Machine-learning estimates, not calculations

Calculations on Pbam Ru5Si3(010) on P63/mmc Zr(10-10) with ML-r²SCAN+rVV10 yield a work of separation of 4.74 J/m².
Calculations on P4/mmm CoPt(101) on I4/mmm TiAl3(001) with ML-r²SCAN+rVV10 yield a work of separation of 4.41 J/m².
With ML-r²SCAN+rVV10, we obtain for cubic LaZn(110)/spinel MgSc2S4(110) (remark: this method failed a lab check: work of separation) a work of separation of 1.41 J/m².
Calculations on tetragonal ZrSiSe(001)/L10 MnPt(001) with ML-r²SCAN+rVV10 yield a work of separation of 1.56 J/m².
With ML-r²SCAN+rVV10, we obtain for β′-NbRu(101)/cubic Mo3Ge(100) a work of separation of 4.72 J/m².
Calculations on α-V3S(110)/cubic LaZn(110) with ML-r²SCAN+rVV10 yield a work of separation of 2.26 J/m².
Calculations on TiN(001) on Nb-terminated aluminium diboride-type NbB2(0001) with ML-r²SCAN+rVV10 (remark: this method has passed no lab check, and failed one on pairs that react) yield a work of separation of 3 J/m².
With ML-r²SCAN+rVV10, we obtain for α-MoB(001)/cubic PbSe(100) (remark: this method failed a lab check: work of separation) a work of separation of 1.55 J/m².
With ML-r²SCAN+rVV10, we obtain for Fd-3m HfW2(100) on Pm-3n Nb3Te(100) a work of separation of 5.6 J/m².
Calculations on Pm-3m MgAg(111) on Pca21 CoAsS(010) with ML-r²SCAN+rVV10 (remark: this method failed a lab check: work of separation) yield a work of separation of 1.46 J/m².
With ML-r²SCAN+rVV10, we obtain for Fm-3m Au(100) on Pnma SrHfO3(101) (remark: this method failed a lab check: work of separation) a work of separation of 1.15 J/m².
Calculations on CrB-type TaB(111)/tetragonal MnO2(100) with ML-r²SCAN+rVV10 (remark: this method failed a lab check: work of separation) yield a work of separation of 3.27 J/m².